## Cs2AsPPtO8 (No. 14)
ML-r²SCAN results
high-frequency dielectric constant: 2.95

## (NF4)(BF4) (Pbcm)
ML-r²SCAN results
high-frequency dielectric constant: 1.86

## Cd2SnGeP4 (No. 82)
ML-r²SCANh results
high-frequency dielectric constant: 9.9

## Na2GeN2 (No. 139)
ML-r²SCAN results
high-frequency dielectric constant: 3.93

## Ba7HgTe7 (P4/nmm)
ML-r²SCAN results
electronic part of the relative permittivity at the r²SCAN level: 5.93

## Gd2AlF9 (No. 164)
ML-HSE06 results
high-frequency dielectric constant: 2.01

## MgTiRuSi (No. 121)
ML-r²SCAN results
electronic part of the relative permittivity at the r²SCAN level: 21.3

## Sr3Ca2Ti5F30 (No. 166)
ML-r²SCAN results
electronic part of the relative permittivity at the r²SCAN level: 2.44